Estimates, from a fitted model

For each compound: ML-estimated band gap [electron volts]; ML-estimated Debye temperature Θ_D [K]; ML-estimated formation enthalpy [eV/atom]; ML-estimated static dielectric constant; ML-estimated atomic volume [Å³]
CdBrCl = 5.03 163 -1.23 8.8 27
LiAs₄Se₈Sb = 1.29 189 -0.30 46.5 25
Cs2TbYHgS5 = 2.85 205 -1.75 13.7 28
Ba0.7Eu1.3ZnWO6 = 2.16 346 -2.75 23.3 13.2
CsBaPSe4 = 2.85 143 -1.25 9.3 33
LiRhSiSe₄ = 1.22 232 -0.72 12.2 21
Mn₀.₅₅Sr₀.₄₅GeN₂ = 2.29 462 -0.57 13.0 13.3
tetragonal LiGaHg₂S₄ (space group I4̄2m) = 2.12 220 -0.69 13.5 22
KZn4Ga5Te12 = 1.64 184 -0.55 11.2 30
Ag₂MoSeO₆ = 3.05 210 -1.14 11.1 13.9
Cs₀.₉₈K₀.₀₂PSe₄ = 2.21 132 -0.58 8.2 33
Sr₅Hf₂N₆ = 1.79 330 -1.28 18.7 18.4
RbCdCS₃F = 3.78 203 -1.03 9.5 23
Cs₂SiS₃ = 3.86 150 -1.39 6.9 33
V₀.₂P₀.₈Zn₂BiO₆ = 3.03 349 -1.94 15.8 12.6
Cs₀.₆₅Ga₀.₆₁₅Te₀.₃Ge₀.₃₇₅S₁.₇ = 2.71 186 -1.02 7.8 30
BaHf2O6Sr (space group I-42m) = 5.67 473 -3.71 32.6 14.1
SrAlB₃O₇ = 7.62 810 -3.06 9.9 8.8
RbBi₃AsO₅Cl₃ = 3.01 201 -1.46 26.3 19.9
K₂Al₂GeO₆ = 5.65 457 -2.73 7.0 14.5
La₃AlCuSe₇ = 2.05 236 -1.74 14.9 25
Cd₀.₉₈In₀.₀₂S = 2.47 215 -0.77 8.9 25
RbP₀.₉₈Te₀.₀₂PbO₄ = 4.17 240 -2.20 17.0 16.9
Tl₂CoC₂O₆ = 3.18 249 -1.31 10.5 14.0